Neural-network predictions for possibly hypothetical materials (not first-principles results)

We ran ML-r2SCAN+rVV10 with HSE06 band edges on an orthorhombic BaAu$_{2}$P$_{4}$(001)/columbite-type CaNb$_{2}$O$_{6}$(010) stack and found that its valence offset (film less substrate) is 4.09 eV.

We ran ML-r2SCAN+rVV10 with HSE06 band edges on P63mc GaN(11-20) on Pm-3m BaSnO3(100), fit 2 and found that its valence offset (film less substrate) is 1.38 eV.

When a cubic SrS(100)/hexagonal InGaO$_{3}$(11$\bar{2}$0) stack is calculated with ML-r2SCAN+rVV10 with HSE06 band edges, the valence offset (film less substrate) is 1.24 eV.

We ran ML-r2SCAN+rVV10 with HSE06 band edges on P63mc InN(10-10) on P212121 BaGeO3(001) and found that its valence offset (film less substrate) is 2.51 eV.

We ran ML-r2SCAN+rVV10 with HSE06 band edges on Fm-3m CdF2(111) on P63/mmc InSe(0001) and found that its valence offset (film less substrate) is -3.52 eV.

When an orthorhombic SrBi$_{2}$Ta$_{2}$O$_{9}$(110)/tetragonal Pb$_{2}$ZrTiO$_{6}$(110) [perovskite (100)] stack is calculated with ML-r2SCAN+rVV10 with HSE06 band edges, the valence offset (film less substrate) is -0.87 eV.

We ran ML-r2SCAN+rVV10 with HSE06 band edges on Pm-3m KZnF3(100) on P63/mmc WSe2(0001) and found that its valence offset (film less substrate) is -2.72 eV.

We ran ML-r2SCAN+rVV10 with HSE06 band edges on a cubic Si(111)/rhombohedral Ba$_{3}$W$_{2}$O$_{9}$(01$\bar{1}$2) stack and found that its valence offset (film less substrate) is 3.67 eV.

We ran ML-r2SCAN+rVV10 with HSE06 band edges on a monoclinic HfS$_{3}$(001)/cubic Sc$_{2}$O$_{3}$(100) stack and found that its valence offset (film less substrate) is 0.65 eV.

We ran ML-r2SCAN+rVV10 with HSE06 band edges on a tetragonal BaSrTi$_{2}$O$_{6}$(110) [perovskite (100)]/cubic SiGe(110) stack and found that its valence offset (film less substrate) is -2.87 eV.

When a cubic ZnTe(100)/PdUO$_{4}$(01$\bar{1}$2) (R$\bar{3}$m) stack is calculated with ML-r2SCAN+rVV10 with HSE06 band edges, the valence offset (film less substrate) is 1.47 eV.

We ran ML-r2SCAN+rVV10 with HSE06 band edges on P4/nmm LaOBr(001) on I-43d Sc4C3(100) and found that its valence offset (film less substrate) is -4.52 eV.

When Pnma Sb2S3(100) on Fm-3m YN(100) is calculated with ML-r2SCAN+rVV10 with HSE06 band edges, the valence offset (film less substrate) is -0.95 eV.

When a cubic In$_{2}$O$_{3}$(110)/tetragonal Bi$_{2}$O$_{2}$Te(103) stack is calculated with ML-r2SCAN+rVV10 with HSE06 band edges, the valence offset (film less substrate) is -2.49 eV.

When a trigonal La$_{2}$O$_{3}$(01$\bar{1}$1)/rhombohedral IrF$_{3}$(01$\bar{1}$2) stack is calculated with ML-r2SCAN+rVV10 with HSE06 band edges, the valence offset (film less substrate) is -0.50 eV.

We ran ML-r2SCAN+rVV10 with HSE06 band edges on an orthorhombic GeSe(100)/orthorhombic Ba$_{2}$ZnSb$_{2}$(110) stack and found that its valence offset (film less substrate) is -0.96 eV.

When a trigonal AgScSe$_{2}$(0001)/α-CaF$_{2}$(111) stack, coincidence cell 3 is calculated with ML-r2SCAN+rVV10 with HSE06 band edges, the valence offset (film less substrate) is 5.71 eV.

When a rhombohedral MgAl$_{2}$Se$_{4}$(0001)/scheelite HfGeO$_{4}$(001) stack is calculated with ML-r2SCAN+rVV10 with HSE06 band edges, the valence offset (film less substrate) is 3.48 eV.

We ran ML-r2SCAN+rVV10 with HSE06 band edges on R32 Ga7Te10(01-12) on C2/m Ga2O3(100) and found that its valence offset (film less substrate) is 3.20 eV.

We ran ML-r2SCAN+rVV10 with HSE06 band edges on a tetragonal CsN$_{3}$(112)/cuprite Cu$_{2}$O(110) stack, coincidence cell 2 and found that its valence offset (film less substrate) is -2.21 eV.

We ran ML-r2SCAN+rVV10 with HSE06 band edges on a rhombohedral Ga$_{2}$O$_{3}$(01$\bar{1}$2)/C54 RuAl$_{2}$(101) stack and found that its valence offset (film less substrate) is -4.27 eV.

We ran ML-r2SCAN+rVV10 with HSE06 band edges on a cubic GaAs(110)/orthorhombic Au$_{2}$O$_{3}$(010) stack and found that its valence offset (film less substrate) is 0.97 eV.

When a trigonal SnS$_{2}$(0001)/rhombohedral B$_{6}$P(10$\bar{1}$1) stack, coincidence cell 3 is calculated with ML-r2SCAN+rVV10 with HSE06 band edges, the valence offset (film less substrate) is 0.39 eV.

We ran ML-r2SCAN+rVV10 with HSE06 band edges on an orthorhombic SrGa$_{2}$Te$_{4}$(010)/cubic CsCl(110) stack and found that its valence offset (film less substrate) is 3.03 eV.